Estimates, from a fitted model

Each compound, then its ML-estimated band gap [electron-volts]
Ba3Sn0.45Bi2.55Se8: 0.79
Cs0.94K0.06O1.87: 2.06
Lu<sub>0.34</sub>Tb<sub>0.66</sub>VO<sub>4</sub>: 3.56
Dy<sub>3</sub>Mg<sub>0.4</sub>Zn<sub>0.1</sub>SiS<sub>7</sub>: 2.71
Sr<sub>4</sub>V<sub>2</sub>Se<sub>6</sub>O<sub>20.4</sub>S<sub>0.6</sub>: 2.84
Cs<sub>1.98</sub>K<sub>0.02</sub>AgBiBr<sub>6</sub>: 2.14
FO<sub>8</sub>Se<sub>3</sub>Sr<sub>3</sub>: 4.50
HgBr<sub>0.7</sub>I<sub>0.3</sub>Cl: 3.17
BCl<sub>2</sub>KS<sub>3</sub>Zn<sub>2</sub>: 4.94
CsGe<sub>4.9</sub>Si<sub>0.1</sub>BO<sub>12</sub>: 4.94
Cr<sub>2</sub>Ga<sub>4</sub>O<sub>9</sub>: 3.48
As<sub>2</sub>Se<sub>2.11</sub>S<sub>0.89</sub> (#62): 1.88
Sr<sub>1.75</sub>Eu<sub>0.25</sub>FeSbO<sub>6</sub>: 2.42
Ag<sub>5</sub>NO<sub>4</sub>W: 1.95
CsSe<sub>2</sub>Tl: 1.67
CeClS: 2.29
AgS<sub>4</sub>ScTi (#74): 0.87
RbGeTa<sub>0.94</sub>Nb<sub>0.06</sub>S<sub>5</sub>: 1.80
Li<sub>0.97</sub>Na<sub>0.03</sub>Sm<sub>2</sub>TeO<sub>6</sub>: 4.35
Yb<sub>0.7</sub>Mo<sub>0.3</sub>Te: 0.64
AsKS<sub>2</sub>: 2.23
Cs<sub>1.96</sub>Rb<sub>0.04</sub>PtI<sub>6</sub> (#225): 1.30
Cd<sub>8</sub>Gd<sub>2</sub>O<sub>23</sub>Tl<sub>2</sub>Y<sub>6</sub>: 3.12
Al<sub>0.22</sub>Ga<sub>0.78</sub>P: 2.33